Rough figures, taken from calculations and perturbed at random.

Within approximate HSE06, the VBM of AlN relative to GaN for the interface of AlN grown on (0001) GaN comes to -0.32 eV.
If approximate HSE06 is used for a complex of antisite Si on the Hf sublattice and the Hf vacancy in zircon-type HfSiO₄, the resulting metastable triple acceptor level (2−/3−) below E_c is about 5.39 eV.
At the approximate HSE06 with spin–orbit coupling level, the VBM of GaAs relative to Al₀.₃₇₅Ga₀.₆₂₅As for GaAs/Al0.375Ga0.625As on GaP0.625Sb0.375(001) is about 0.26 eV.
At the approximate HSE06 level, the highest transition-state energy among solute hops for diffusion of La-site Zr via La vacancies in La₂O₃ (P-3m1, No. 164, hexagonal, doubly negative) is about 1.78 eV.
Note that the approximate r²SCAN energy barrier for three-dimensional migration for diffusion of C-site N via C vacancies in SiC (F-43m, No. 216, 3C, singly positive) is 4.37 eV.
In the approximate HSE06 description of Si on C's site next to vanadium (V, which isn't a vacancy) on Si's site in 4H-SiC (P63mc), the triple donor level (3+/2+) above E_v is about 0.12 eV.
In this work, the metastable transition level (3−/4−) above E_v for a complex of a F substitutional on O and a Ge substitutional on Y in bixbyite Y₂O₃ (remark: some electrons of F_O–Ge_Y(-4) may be the host's own; the host may rearrange around F_O–Ge_Y(-4)) at the approximate HSE06 level is about 5.35 eV.
Result for the W Σ3(112) GB with interstitial H (site 3) and substitutional Si (small-volume site), approximate r2SCAN (Ansatz, on a learned potential's structure, mesh ang: 24, spin orbit: True) level, grain boundary segregation energy per defect: about 0.1 eV.
